Crystal	Space group	Functional	Refractive index at 589 nm
C₉H₇NiO₄	P1̄, #2	ML-r²SCAN+rVV10 shifted to the HSE06 gap	1.85
Y₂₄Al₇RhO₄₈	P1, #1	ML-r²SCAN shifted to the HSE06 gap	1.91
Fr3Cs4RbLi4As4	P-1	ML-r²SCAN+rVV10 shifted to the HSE06 gap	3.19
GeY4O7	Pmn21	ML-r²SCAN shifted to the HSE06 gap	2.09